Machine-learning estimates for real and hypothetical materials (not calculations):

With ML-r2SCAN meta-GGA, we obtain for Ni2Ge in contact with AlGaAs2 (110) an interfacial energy σ of 1.08 J/m2. With ML-r2SCAN meta-GGA, we obtain for Pt3LiPd4 [R-3m] an enthalpy of formation of -0.18 eV/atom. Calculations on Ti with Ru in solid solution (750 K) with ML-r2SCAN meta-GGA yield an intergranular segregation free energy of -0.53 eV. With ML-r²SCAN+rVV10 with HSE06 band edges, we obtain for P63/mmc NiSb(10-10) on C2/m As2Te3(100) (remark: this method failed a lab check) a Φ_Bn of 0.26 eV. Calculations on Sr5GeP2 [Pna21, #33] with ML-r²SCAN+rVV10 yield an isotropic average of the lattice thermal conductivity tensor at room temperature without isotopic disorder (phonon Boltzmann equation, r2SCAN meta-GGA) of 1.11 W/(m K). Calculations on the (100) facet of BeCaS2 [P2/m, #10] with ML-r2SCAN meta-GGA yield an IP of 5.74 eV. With ML-r2SCAN meta-GGA, we obtain for RbAsO3 [R3m, #160] an electronic dielectric constant of 2.57. Calculations on HfTi8V2O21 [C222] with ML-r²SCAN+U+rVV10 yield a shear modulus G of 65 GPa. With ML-r2SCAN meta-GGA, we obtain for the (110) facet of SrCa2Ti2O7 [I4/mmm, #139] an IP of 6.09 eV. Calculations on a Ta substitutional on P (Ta_P) in AgP15 [P-1, #2] with an ML model of the study of a defect (r²SCAN+rVV10, against HSE06's band edges) (remark: further charges may be stable) yield a defect formation energy E_f (E_F at midgap, most favorable chemical potentials) of 4.37 eV. Calculations on melt-quenched amorphous Hf17.02Al12.06Ti5.67Y0.71O64.54 with ML-r²SCAN+rVV10 (remark: a learned potential made the glass) yield a modulus of elasticity of 148 GPa. With ML-r²SCAN+rVV10, we obtain for NiSeO3(H2O) (2L) (remark: this method failed a lab check) an energy per unit area required to separate the layers of 0.348 J/m2. Calculations on the (010) facet of SrZnF5 [P21/c, #14] (from the bulk band edges) with ML-HSE06 hybrid DFT yield an IP of 9.46 eV. Calculations on Cmcm Al2TiO5(010) on R-3c LaAlO3(11-20), fit 2 with ML-r²SCAN+rVV10 with HSE06 band edges yield a valence band offset (Al2TiO5 relative to LaAlO3) of -0.36 eV. With ML-r2SCAN meta-GGA, we obtain for Ta with Ti in solid solution (600 K) an intergranular segregation free energy of -0.41 eV. Calculations on the (010) facet of C6H12F2GeSe2 [Cmc21, #36] (from the bulk band edges) with ML-HSE06 hybrid DFT yield an IP of 4.79 eV. With ML-r²SCAN+rVV10, we obtain for a NbSe2 contact to 1L α-In2Se3 (octahedral In down) a work per unit area to rigidly separate the interface of 0.24 J/m2. With ML-r²SCAN+rVV10 with HSE06 band edges, we obtain for a film of cubic Fe (110) on delafossite CuCrO2 (1-102), lattice match 2 (remark: this method failed a lab check) a Φ_Bn of 1.62 eV. With ML-r²SCAN+rVV10, we obtain for melt-quenched amorphous Si14.4B10.5Hf10.2O64.9 (remark: a learned potential made the glass) a material density of 4.10 g cm⁻³. With an ML model of a dielectric-dependent hybrid + spin-orbit coupling, we obtain for Ba0.5Ca0.5Zr0.75Hf0.25O3/BiLuO3 on KTaO3(001) (remark: this method failed a lab check) a conduction band offset (BiLuO3 relative to Ba0.5Ca0.5Zr0.75Hf0.25O3) of -0.51 eV. Calculations on MgCdS2 [P3m1, #156] with ML-r²SCAN and r²SCAN+rVV10 yield a static dielectric constant ε_0 of 7.5. With ML-r2SCAN meta-GGA, we obtain for MgAg2Ga [P4/mmm, #123] a bare plasma frequency ω_pl of 7.83 eV. With ML-RPBE, we obtain for the (0001) facet of Sr2InN [P63/mmc, #194] a H adsorption energy (RPBE) of -0.72 eV. With ML-r2SCAN meta-GGA, we obtain for the (10-1) surface of CaY2Ag2O5 [P21/m] (from the bulk band edges) an IP of 4.92 eV. Calculations on Mg on Ca's site in CaMg2(AsO4)2 [P21/c] with ML-r²SCAN with HSE06 band edges (remark: further charges may be stable) yield a (+/0) defect level above the top of the valence band of 1.16 eV. Calculations on an O substitutional on As (O_As) in ZnAlAsSe [R3m, #160] (in the growth that favours it most) with ML-r²SCAN with HSE06 band edges (remark: further charges may be stable) yield a midgap formation energy of 2.70 eV. Calculations on interstitial O in Ni2Ga2O5 [C2] (in the growth that favours it most) with ML-r²SCAN with HSE06 band edges (remark: further charges may be stable) yield a midgap formation energy of 2.98 eV. With ML-r²SCAN+rVV10, we obtain for the (331) facet of Ni3V [Fm-3m, #225] a vacuum work function of 4.70 eV. With ML-r2SCAN meta-GGA, we obtain for RbI (rubidium iodide) [P63mc, #186] a static dielectric constant ε_0 of 4.89. Calculations on a La (111) coating on LiTaO3 (11−20) with ML-r²SCAN+rVV10 (remark: this method failed a lab check) yield a reversible work per unit area to separate the interface into two free surfaces of 1.95 J/m2. With ML-r²SCAN+rVV10, we obtain for the (001) facet of C12H9BrCl2N2O4 [P-1, #2] (from the bulk band edges) an IP of 5.77 eV. With ML-r2SCAN meta-GGA, we obtain for AsRu2Pt [Cmmm] a shear modulus G of 109 GPa.